Crystal	Method	Interfacial distance [Å]
Cu₃Au(111)–silica(001) (α-cristobalite type) interface	ML-r²SCAN+rVV10	1.45
Pb(111) on B-ended NbB2(0001) (aluminium diboride structure)	ML-r²SCAN+rVV10	2.48
yttrium(0001)–orthorhombic perovskite-type yttrium orthoaluminate (001) interface	ML-r²SCAN+rVV10	1.63
Cr(110) on YB6(111) (calcium hexaboride structure)	ML-r²SCAN+rVV10	1.61
sodium(110)–wurtzite-type zinc oxide (112̄0) interface	ML-r²SCAN+rVV10	1.79
gallium(010)–indium oxide (0001) (corundum type) interface	ML-r²SCAN+rVV10	1.74
lanthanum(111)–indium oxide (110) (bixbyite type) interface	ML-r²SCAN+rVV10	1.53
sodium(110)–germanium dioxide (110) (rutile type) interface	ML-r²SCAN+rVV10	1.29
iridium(111)–C40-type tantalum disilicide (0001) interface	ML-r²SCAN+rVV10	2.05
iron(110)–B-terminated aluminium diboride-type hafnium diboride (0001) interface	ML-r²SCAN+rVV10	1.75
cobalt(0001)–C40-type tantalum disilicide (101̄1) interface	ML-r²SCAN+rVV10	1.59
thallium(0001)–anti-anatase-type dimolybdenum nitride (100) interface	ML-r²SCAN+rVV10	2.53